Machine-learning estimates, not calculations

Compound	Theory	Remark	Work of separation [J/m²]
cubic Ge(110)/cubic Cu$_{3}$TaS$_{4}$(110) interface	ML-r²SCAN+rVV10	-	1
orthorhombic ScGe(001)/tetragonal NbAs(101) interface	ML-r²SCAN+rVV10	-	2.3
orthorhombic PtF$_{4}$(010)/orthorhombic BaI$_{2}$(001) interface	ML-r²SCAN+rVV10	-	1.3
hexagonal Mg(10$\bar{1}$0)/cubic Ca$_{3}$SnO(110) interface	ML-r²SCAN+rVV10	this method failed a lab check: work of separation	0.8
Pb(001) on ZnGa2O4(001) (spinel structure)	ML-r²SCAN+rVV10	this method failed a lab check: a work of adhesion's change between two substrates	0.7
hexagonal BaAg$_{5}$(10$\bar{1}$0)/monoclinic Ga$_{2}$O$_{3}$(100) interface	ML-r²SCAN+rVV10	this method failed a lab check: work of separation	1.2
Fm-3m HgPo(100) on Im-3m V(100)	ML-r²SCAN+rVV10	-	2.8
Fm-3m PaN(100) on F-43m AlAs(100)	ML-r²SCAN+rVV10	this method failed a lab check: work of separation	1.8
rhombohedral KErS$_{2}$(0001)/cubic Mg$_{2}$Ge(111) interface	ML-r²SCAN+rVV10	-	0.3
β′-TaRu(110)/D03 Fe$_{3}$Si(111) interface	ML-r²SCAN+rVV10	-	4.5
bcc Ta(110)/orthorhombic LaGaO$_{3}$(001) interface	ML-r²SCAN+rVV10	this method failed a lab check: work of separation	3
orthorhombic ScGe$_{2}$(021)/α-Pt$_{2}$Si(112) interface	ML-r²SCAN+rVV10	-	2.4